Estimated by a model fitted to DFT

Within ML-predicted r2SCAN, S hopping between interstitial positions in rhombohedral lanthanum aluminium oxide (q = +2) is found to have a migration barrier of 1.51 eV.
Within ML-predicted r2SCAN, Al hopping between interstitial positions in wurtzite zinc monoxide (q = +1) is found to have a migration barrier of 1.1 eV.
A Sc dopant on a W site complexed with a Cd dopant on a W site in 2H-tungsten(IV) selenide in No. 194 was studied in ML-HSE06 (remark: shallow levels aren't counted), where its transition level above valence band (-2/-3) equals 1.18 eV.
Within ML-estimated HSE06, a B-site vacancy complexed with a Sc dopant on a B site in h-boron nitride in No. 194 is found to have a binding energy (positive if they attract) (Sc_B(0) + v_B(-1) → Sc_B–v_B(-1)) of 2.24 eV.